compound, space group, theory, efficiency of an ideal solar cell 0.5 μm thick by direct absorption [%]
PuBe3Si12Te5S6, "Amm2, orthorhombic", ML-r2SCAN+rVV10 shifted to the HSE06 gap, 19
K2MgPd2O6, "C2/m, monoclinic", ML-r2SCAN shifted to the HSE06 gap, 2
BaSi2Sn2Se9, "I213, cubic", ML-r2SCAN+rVV10 shifted to the HSE06 gap, 18
Sr6Eu5Ge2As3ClO20, P63/m, ML-r2SCAN shifted to the HSE06 gap, 16
Ba3NiSn3Hg2O12, P1, ML-r2SCAN+rVV10 shifted to the HSE06 gap, 4
KInO2, "R-3m, rhombohedral", ML-r2SCAN shifted to the HSE06 gap, 0
C26H14Br2Ge2O4, "C2/m, monoclinic", ML-r2SCAN+rVV10 shifted to the HSE06 gap, 2
NaZn2AlS4, "I-42m, tetragonal", ML-r2SCAN+rVV10 shifted to the HSE06 gap, 0
Y2MgSe4, "I-42d, tetragonal", ML-r2SCAN+rVV10 shifted to the HSE06 gap, 7
Ca2ZnFe4O9, "Pmn21, orthorhombic", ML-r2SCAN shifted to the HSE06 gap, 1
AgMoAsO6, "I212121, orthorhombic", ML-r2SCAN shifted to the HSE06 gap, 5
BaPb4Br10, "R-3m, rhombohedral", ML-r2SCAN shifted to the HSE06 gap with spin–orbit coupling, 2
MgAu2Se2, "C2/m, monoclinic", ML-r2SCAN+rVV10 shifted to the HSE06 gap, 18
K3NaMg2Sn2, Pm, ML-r2SCAN shifted to the HSE06 gap, 6
KGaCl4 (potassium tetrachlorogallate), "P21/m, monoclinic", ML-r2SCAN+rVV10 shifted to the HSE06 gap, 0
LiLuHfS4, "Imma, orthorhombic", ML-r2SCAN shifted to the HSE06 gap, 9
MgRuF6, "R-3, rhombohedral", ML-r2SCAN shifted to the HSE06 gap, 4
Sr3NbV2In3O15, "Cmc21, orthorhombic", ML-r2SCAN shifted to the HSE06 gap, 0
Na3ScPu2S6, C2/m, ML-r2SCAN shifted to the HSE06 gap, 12
Rb2GdYSi4O12, C2/c, ML-r2SCAN shifted to the HSE06 gap, 0
Na2HfF6, P-31m, ML-r2SCAN shifted to the HSE06 gap, 0
BeZnSn2As4, "I-4, tetragonal", ML-r2SCAN shifted to the HSE06 gap, 29
Cs8HfSnGe2S12, "Cm, monoclinic", ML-r2SCAN+rVV10 shifted to the HSE06 gap, 1
Hf3GeO8, "P1, triclinic", ML-r2SCAN shifted to the HSE06 gap, 0
BaSrCd2Hg4F16, "R3m, rhombohedral", ML-r2SCAN shifted to the HSE06 gap, 0
Ca2TeS, "R3m, rhombohedral", ML-r2SCAN+rVV10 shifted to the HSE06 gap, 2
Sr2PoO, "P4/nmm, tetragonal", ML-r2SCAN+rVV10 shifted to the HSE06 gap, 9
BaLa2Fe3SbO11, "P2, monoclinic", ML-r2SCAN+U shifted to the HSE06 gap, 1
Ag2CdSiTe4, "I-4, tetragonal", ML-r2SCAN+rVV10 shifted to the HSE06 gap, 29
Co2MnHfO6, "Fm-3m, cubic", ML-r2SCAN+U shifted to the HSE06 gap, 8
C11H8N2O, "P21, monoclinic", ML-r2SCAN+rVV10 shifted to the HSE06 gap, 1
BaLa2CaO5, "I4/mcm, tetragonal", ML-r2SCAN shifted to the HSE06 gap, 0